Formula; Space group; Functional; Result
TiCrSn2PbBr12; P-1, triclinic; ML-r2SCAN+U+rVV10; hole effective mass 2.7 m_e
La2CoCrO6; P2_1/c, monoclinic; ML-r2SCAN+U; hole effective mass 3 m_e
Ca2MgHfN4; Pmn2_1, orthorhombic; ML-r2SCAN; hole effective mass 2.0 m_e
KCrSnS4; Pm; ML-r2SCAN; hole effective mass 1.5 m_e
CdHgSi2P4; I-4, tetragonal; ML-HSE06 with spin-orbit coupling where it matters, averaged at 300 K, over all directions; average hole effective mass (HSE06) 0.5 m_e
Rb2MnBi2As2S11; C2; ML-r2SCAN+rVV10, without spin-orbit coupling, averaged at 300 K, over all directions; average effective mass of holes 5 m_e
LiSnTe2; P-1, triclinic; ML-r2SCAN+rVV10; hole effective mass 0.6 m_e
C11H13CrNO5S; P-1; ML-r2SCAN+rVV10; hole effective mass 22 m_e
C3H12BiCl3N6Se3; Cc; ML-r2SCAN+rVV10; hole effective mass 4 m_e
RbF; Fm-3m, cubic; ML-r2SCAN; hole effective mass 4 m_e
Ge2ON2; P-1, triclinic; ML-r2SCAN; hole effective mass 2.5 m_e
MnPb2SnSe4; P2/m, monoclinic; ML-r2SCAN+rVV10; hole effective mass 0.19 m_e
Ba2CoSbO6; P1, triclinic; ML-r2SCAN+U; hole effective mass 5 m_e
Na2NbZnCu2I10; Cmcm, orthorhombic; ML-r2SCAN+rVV10; hole effective mass 4 m_e
CaBrF; P4/nmm, tetragonal; ML-r2SCAN; hole effective mass 1.9 m_e
Y7WSi8O28; P1, triclinic; ML-r2SCAN; hole effective mass 30 m_e
K2LiZn2AgS4; P1; ML-r2SCAN+rVV10; hole effective mass 1.2 m_e
Ag4SnTe3; Cc, monoclinic; ML-r2SCAN+rVV10; hole effective mass 0.5 m_e
Fr2SbI5; P2_12_12, orthorhombic; ML-r2SCAN+rVV10; hole effective mass 1.8 m_e
AcInTe2; P-43m, cubic; ML-r2SCAN; hole effective mass 0.3 m_e
Rb3SnO(CO3)(O2)2; Cm, monoclinic; ML-r2SCAN; hole effective mass 21 m_e
C11H18O3S2; C2, monoclinic; ML-r2SCAN+rVV10; hole effective mass 10 m_e
KNb2O4(AsO4); P2_1/c, monoclinic; ML-r2SCAN; hole effective mass 12 m_e
Pb4RhSb3O13; R3m, rhombohedral; ML-r2SCAN; hole effective mass 4 m_e
CsK3Gd2Lu2S8; P2_1, monoclinic; ML-r2SCAN+rVV10; hole effective mass 1.1 m_e
RbYAs2S6; P-1, triclinic; ML-r2SCAN; hole effective mass 1.9 m_e
CoNpTi2O8; C2/m, monoclinic; ML-r2SCAN+U; hole effective mass 5 m_e
Ca5In2Te6; R-3m, rhombohedral; ML-r2SCAN; hole effective mass 0.4 m_e
V5Fe6Cu9O25; R3, rhombohedral; ML-r2SCAN+U; hole effective mass 10 m_e
BiMnVO5; P2_1/c, monoclinic; ML-r2SCAN+U; hole effective mass 8 m_e
KAg2CrCl6; R3, rhombohedral; ML-r2SCAN+U+rVV10; hole effective mass 4 m_e
NaCaYBr6; P-31c, trigonal; ML-r2SCAN+rVV10; hole effective mass 2.1 m_e